Surrogate-model predictions

With estimated r2SCAN+rVV10, we obtain for a body-centered cubic W(100)/3C-Ag(100) stack a work of interfacial separation of 2.94 J/m².
With estimated r2SCAN+rVV10, we obtain for a WC-type ZrTe(11-20)/tetragonal TaP(001) stack a work of interfacial separation of 2.97 J/m².